# Output of a DFT surrogate for materials that may not exist

orthorhombic Co$_{4}$TiSc$_{3}$H$_{7}$ [I2$_{1}$2$_{1}$2$_{1}$, orthorhombic]
functional: ML-r²SCAN
intrinsic resistivity at 300 K: 41.5 μΩ·cm

interface between Cr(110) and TeO$_{2}$(101)
functional: ML-r²SCAN+rVV10 with HSE06 band edges
n-type barrier height: 1.63 eV

FScBi [C2/m]
functional: ML-r²SCAN+rVV10
free-carrier plasma frequency: 4.30 eV

cubic SnF$_{3}$(110)/hexagonal MoTe$_{2}$(0001) junction
functional: ML-r²SCAN+rVV10 with HSE06 band edges
valence band offset (film relative to the substrate): -2.64 eV

Hf6Ni7Rh16 [Fm-3m], Ni and Rh on each other's sites, charge: 0
functional: ML-r²SCAN
E$_{f}$ (close antisite pair): -0.16 eV

a-SiO$_{2}$/Si$_{3}$Ta interface
functional: ML-r²SCAN
remark: a learned potential made the glass
unrelaxed interfacial separation energy per unit area: 0.57 J/m^2

triclinic V$_{5}$Ba$_{5}$Rb$_{5}$Se$_{8}$S$_{12}$ [P1, triclinic]
functional: ML-r²SCAN+rVV10
hole mass: 2.56 m₀

KNa3Au2As2 [Pm]
functional: ML-r²SCAN+rVV10
average electron effective mass: 0.244 m₀